Learned estimates of DFT results for real and hypothetical materials (not first-principles results):

| Compound | Symmetry | System | Functional | Remark | Result |
|---|---|---|---|---|---|
| (10-10)-oriented gallia surface | P61 | - | ML-r2SCAN | - | surface energy 1.18 J/m^2 |
| AlN3Sr3 | P63/m | Sr-on-Al antisite defect (Sr_Al), Δμ at the growth limit of lowest defect ΔHf | ML-r²SCAN with HSE06 band edges | further charges may be stable | formation energy with the Fermi level at midgap 3.20 eV |